These notes report only estimates from a machine-learned model of what the named methods would give, not calculations or measurements. Some random noise has been added.

The surrogate r2SCAN+rVV10 data give the relaxed work of separation (impurity left on the energetically preferred surface) for Tl(0001) in contact with O-ended delafossite-type PtCoO2(0001) across an interface containing 5.6e14 Cl atoms per square centimetre (remark: this method has passed no lab check, and failed one on pairs that react) as 2.5 J/m2.
Entry for one N atom in an interstitial position at the interface of TiSi2 on SiGe(110) (remark: an idealized interface): surrogate r2SCAN bulk-to-interface segregation energy = -1.8 eV.
What does surrogate HSE06 give for the pair dissociation energy (energy needed to split the neutral pair into isolated neutral defects) of one Ti atom in place of a host Si atom paired with Se substituting for Si at nearest-neighbour distance in silicon? about 2.13 eV.
Our surrogate HSE06 estimate of the binding energy (cost of moving the two defects far apart, all species neutral) for a defect pair in BN (F-43m) with Ti substituting for B next to Zr at an interstitial site is about 0.60 eV.
For As on a host lattice site at the Si(111) face beneath a layer of MgPd (remark: an idealized interface), the interfacial dopant segregation energy expected from surrogate r2SCAN is about -1.0 eV.
We consider the TiN(001)/TaN(001) (rock salt structure) stack with 1.0e15 atoms/cm² of S between the layers (remark: this method has passed no lab check, and failed one on pairs that react), for which the surrogate r2SCAN+rVV10 relaxed separation work (lower of the values for leaving the impurity on the film or on the substrate) is 1.8 J/m2.
For the complex formed when interstitial Li joins a vacant site bordered by two N in substitutional positions in germanium (remark: all defects neutral), we find the surrogate HSE06 interstitial trapping energy to be 2.4 eV.
The predicted bulk-to-interface transfer energy (dopant energy at the best interface site minus that in the semiconductor) for substitutional Sn on the Ge site in the interfacial region of V3Ge/Ge(110) (remark: an idealized interface), using surrogate r2SCAN, is about -0.5 eV.
The relaxed interfacial work of separation that surrogate r2SCAN assigns to a layer of Pt(001) on a substrate of SrMoO4(112) (scheelite structure) with S impurities at 7.4e14 cm⁻² sandwiched between them (remark: not checked against measurements) is 0.09 J/m².
When RuAl(110) bonded to Al2O3(100) (β-gallia structure) with H at a coverage of 0.38 ML in between (remark: this method failed a lab check: a work of adhesion's change between two substrates) is treated with surrogate r2SCAN+rVV10, the work of separation after relaxation is 0.26 J/m2.
According to surrogate r2SCAN+rVV10, the relaxed work of separation (cost per unit area of detaching the film, with the impurity on the more favourable face) for the Cu(111)-on-LaScO3(100) (orthorhombic perovskite structure) interface carrying 5.8 Ti atoms per square nanometre (remark: this method failed a lab check: a work of adhesion's change between two substrates) equals about 1.99 J/m².
